a-Y-Si-La-O-N (cation ratio Y:Si:La = 49:37:14, N/(N+O) = 0.22) / an ML model of a learned potential / density 4.62 g/cm³
Si0.74Al0.17La0.09O1.034N0.557 glass / an ML model of a learned potential / density 3.10 g/cm³
amorphous As36Ge32Se32 / an ML model of a learned potential / density 4.61 g/cm³
amorphous Ba66Sr34 oxynitride with 20% N / an ML model of a learned potential / density 4.64 g/cm³
Si0.83La0.1Ti0.07O1.442N0.338 glass / an ML model of a learned potential / density 2.89 g/cm³
(Ga2O3)0.312(Al2O3)0.25(SrO)0.438 glass / an ML model of a learned potential / density 3.83 g/cm³
amorphous La52As48 oxynitride with 39% N / an ML model of a learned potential / density 5.40 g/cm³
amorphous Si75Mg25 oxynitride with 38% N / an ML model of a learned potential / density 2.70 g/cm³
amorphous As38Ta34Al28 oxide / an ML model of a learned potential / density 4.63 g/cm³
(SiO2)0.93(Al2O3)0.07 glass / an ML model of a learned potential / density 2.22 g/cm³
Ga0.89Ta0.11O1.054N0.37 glass / an ML model of a learned potential / density 4.96 g/cm³
(Al2O3)0.42(Ta2O5)0.261(SrO)0.185(SiO2)0.134 glass / an ML model of a learned potential / density 4.81 g/cm³
Al9Ge6Sb15Se70 glass / an ML model of a learned potential / density 4.52 g/cm³
Si36As29Te35 glass / an ML model of a learned potential / density 4.25 g/cm³
amorphous Si56Ta44 oxynitride with 16% N / an ML model of a learned potential / density 4.56 g/cm³
As42Se15S43 glass / an ML model of a learned potential / density 3.36 g/cm³
(Ta2O5)0.395(Al2O3)0.185(SiO2)0.319(Sc2O3)0.101 glass / an ML model of a learned potential / density 5.12 g/cm³
Sb16Te84 glass / an ML model of a learned potential / density 6.06 g/cm³
Si0.57Al0.25Sc0.18O1.107N0.452 glass / an ML model of a learned potential / density 2.87 g/cm³
(TiO2)0.718(Y2O3)0.282 glass / an ML model of a learned potential / density 4.77 g/cm³
Sn49As5Se32S14 glass / an ML model of a learned potential / density 5.02 g/cm³
Ge0.53Y0.47O0.938N0.551 glass / an ML model of a learned potential / density 4.72 g/cm³
(Al2O3)0.368(SiO2)0.496(Ta2O5)0.135 glass / an ML model of a learned potential / density 3.55 g/cm³
(SiO2)0.701(Ta2O5)0.182(Sc2O3)0.117 glass / an ML model of a learned potential / density 3.90 g/cm³